- Li2Ba5 (Ibam, orthorhombic), (110) surface: ML-r2SCAN meta-GGA E_surf 0.32 J m-2